Estimates, from a fitted model

Columns: ML-estimated Debye temperature θ_D [K]; ML-estimated formation enthalpy per atom [eV atom⁻¹]; ML-estimated Vickers hardness H_V [GPa]
Li0.94Nd2Mn0.06Si2, 325 -0.69 4.74
CsFe, 96.0 0.25 0.86
Ca2InBiO6, 426 -2.24 7.2
Sr2Ir2O7, 367 -1.81 9.6
HoFe4Cu, 339 -0.10 5.8
Hf2Fe2GaBi, 283 -0.36 6.2
YbSi3Rh, 335 -0.73 7.0
Re2Ni2Ge2C [C2/m], 310 -0.06 8.1